Task: estimate the ML-DFT-r2SCAN result for Nb3N2 (P-3m1, No. 164).
Answer: resistivity ρ at 300 K 36.9 μΩ-cm

Task: estimate the ML-DFT-r2SCAN result for SrLaTa4N8 (Amm2, No. 38).
Answer: resistivity ρ at 300 K 93 μΩ-cm

Q: What does ML-DFT-PBEsol give for MgTi2TaN2 (P6_3/mmc, No. 194)?
A: The resistivity ρ at 300 K is 39.8 μΩ-cm.

Task: estimate the ML-DFT-r2SCAN result for Hf4Ag5P4Pd4Au2 (I4/m, No. 87).
Answer: resistivity ρ at 300 K 42.7 μΩ-cm

Q: What does ML-DFT-PBEsol give for CrVSe2 (I-42d, No. 122)?
A: The resistivity ρ at 300 K is 106 μΩ-cm.

Task: estimate the ML-PBEsol+SOC result for La2Y6U3Tl3Ag3Te17 (I-4m2, No. 119).
Answer: resistivity ρ at 300 K 119 μΩ-cm

Q: What does ML-DFT-r2SCAN give for RuPdBe (Pnma, No. 62)?
A: The resistivity ρ at 300 K is 26.5 μΩ-cm.

Task: estimate the ML-DFT-r2SCAN result for Hf3SiC (Cmcm).
Answer: resistivity ρ at 300 K 28.6 μΩ-cm

Task: estimate the ML-DFT-r2SCAN result for AgAu6Zn3 (P2_1/m, No. 11).
Answer: resistivity ρ at 300 K 9.4 μΩ-cm

Q: What does ML-DFT-PBEsol give for Mo2B3Zr2 (Cmmm)?
A: The resistivity ρ at 300 K is 19.0 μΩ-cm.

Q: What does ML-DFT-r2SCAN give for Ti4Ga2SnAs (P-6m2, No. 187)?
A: The resistivity ρ at 300 K is 36.5 μΩ-cm.

Q: What does ML-DFT-r2SCAN give for Ti3MnC2H (Pbcm, No. 57)?
A: The resistivity ρ at 300 K is 51 μΩ-cm.

Q: What does ML-DFT-r2SCAN give for NiPd2Sb2 (Ibam, No. 72)?
A: The resistivity ρ at 300 K is 23.3 μΩ-cm.

Q: What does ML-DFT-r2SCAN give for AlPd2Si (Pnma, No. 62)?
A: The resistivity ρ at 300 K is 21.4 μΩ-cm.

Task: estimate the ML-PBEsol+SOC result for GdPd2Sn (I4/mmm).
Answer: resistivity ρ at 300 K 63 μΩ-cm

Q: What does ML-DFT-r2SCAN give for Ca3ZrSc2Zn3 (P-4)?
A: The resistivity ρ at 300 K is 106 μΩ-cm.

Task: estimate the ML-DFT-r2SCAN result for O7Cu (Fm-3m, No. 225).
Answer: resistivity ρ at 300 K 47 μΩ-cm

Q: What does ML-DFT-PBEsol give for Sc2Mn4Fe3B3Pt6 (P6_3/mmc, No. 194)?
A: The resistivity ρ at 300 K is 74 μΩ-cm.

Task: estimate the ML-DFT-PBEsol result for TiAs (P-62m).
Answer: resistivity ρ at 300 K 34.7 μΩ-cm

Task: estimate the ML-PBEsol+SOC result for Cs2Hg7 (P-3m1).
Answer: resistivity ρ at 300 K 80 μΩ-cm

Q: What does ML-DFT-PBEsol give for HoCoIn5 (P-3m1)?
A: The resistivity ρ at 300 K is 14.9 μΩ-cm.

Q: What does ML-DFT-r2SCAN give for Ca2Mg9Au (Pmmm, No. 47)?
A: The resistivity ρ at 300 K is 13.9 μΩ-cm.

Task: estimate the ML-DFT-r2SCAN result for Rh6IrAl (P4/mmm, No. 123).
Answer: resistivity ρ at 300 K 19.9 μΩ-cm

Task: estimate the ML-DFT-PBEsol result for Zr4CN3 (Pm-3m).
Answer: resistivity ρ at 300 K 12.3 μΩ-cm